Estimates, from a fitted model

Columns: ML-estimated characteristic Debye temperature [K]; ML-estimated Youngs modulus [GPa]
PdNbTa: 270 190
PrRe<sub>2</sub>Pd<sub>4</sub>: 263 170
Ba<sub>0.92</sub>Ni<sub>4</sub>Sb<sub>5.01</sub>Sn<sub>6.99</sub>: 264 110
Cu3BP2: 329 120
Co<sub>1.2375</sub>Ni<sub>0.0125</sub>Ge: 408 200
Eu3Al5Se12: 219 52
Se<sub>4</sub>C: 155 19
P4/nmm ZnBiRh: 219 90
tetragonal Mn<sub>2</sub>YBi<sub>2</sub>Se<sub>2</sub>O<sub>4</sub> (I4/mmm, No. 139): 239 90
YbCu<sub>4</sub>Co: 293 120
BaMn<sub>9</sub>Co<sub>2</sub>: 335 130
CsNdO<sub>4</sub>SSc<sub>2</sub>: 369 130
CuSbSe: 223 60
CeSi2Pb: 250 100
Mo5GeB2: 484 360
ZrTi<sub>4</sub>Ga: 362 130
Bi3PRh: 140 52
Hf<sub>4</sub>Co<sub>2</sub>Sn<sub>5</sub>: 292 170
Ba<sub>0.4</sub>Sr<sub>0.6</sub>: 128 14
Ta3V2: 257 140
DyHf<sub>2</sub>GeC: 325 200
Zr<sub>2</sub>Ni<sub>0.61</sub>Fe<sub>0.39</sub>: 229 77
SnHgTeSe: 144 37
PPdSi3: 442 140